Learned estimates of DFT results for known or invented materials (not first-principles results)

According to ML-HSE06 hybrid DFT, a-Ga–Si–Sb–Se (14 at.% Ga, 15 at.% Si, 18 at.% Sb and 53 at.% Se) (remark: a learned potential made the glass) has an estimated gap without tail states of 2.08 eV.
At the ML-HSE06 hybrid DFT level, amorphous Sc6Se94 (remark: a learned potential made the glass) shows an estimated gap without tail states of 2.15 eV.
According to ML-r2SCAN meta-GGA, amorphous Ge76Sb16Mg8 oxide (remark: a learned potential made the glass) has an estimated gap with tail states of 3.29 eV.
At the ML-HSE06 hybrid DFT level, a-SiLaYON (20.5 at.% Si, 14.3 at.% La, 3.9 at.% Y, 47.9 at.% O and 13.5 at.% N) (remark: a learned potential made the glass) shows an estimated gap with tail states of 4.47 eV.
According to ML-HSE06 hybrid DFT, a-Ga–Se–S (8 at.% Ga, 13 at.% Se and 79 at.% S) (remark: a learned potential made the glass) has an estimated gap without tail states of 2.56 eV.
According to ML-HSE06 hybrid DFT, a-Ge–Se–S (12 at.% Ge, 70 at.% Se and 18 at.% S) (remark: a learned potential made the glass) has an estimated gap without tail states of 2.44 eV.
At the ML-r2SCAN meta-GGA level, a-SiSrTiON (27.4 at.% Si, 7 at.% Sr, 2.6 at.% Ti, 54.8 at.% O and 8.2 at.% N) (remark: a learned potential made the glass) shows an estimated gap with tail states of 2.70 eV.
According to ML-HSE06 hybrid DFT, a-Si–As–Se–S (14 at.% Si, 33 at.% As, 29 at.% Se and 24 at.% S) (remark: a learned potential made the glass) has an estimated gap without tail states of 2.54 eV.
At the ML-HSE06 hybrid DFT level, amorphous lanthanum silicon aluminum oxide (Si/(La+Si+Al) = 0.34, Al/(La+Si+Al) = 0.3) (remark: a learned potential made the glass) shows an estimated gap with tail states of 5.59 eV.
At the ML-HSE06 hybrid DFT level, amorphous Sb96Ca4 oxynitride with 15% N (remark: a learned potential made the glass) shows an estimated gap with tail states of 2.90 eV.
At the ML-r2SCAN+D3 level, amorphous Ge19Si4As6S60Se11 (remark: a learned potential made the glass) shows an estimated gap without tail states of 2.33 eV.
At the ML-r2SCAN+D3 level, a-Sb–Te–Se (48 at.% Sb, 17 at.% Te and 35 at.% Se) (remark: a learned potential made the glass) shows an estimated gap without tail states of 1.16 eV.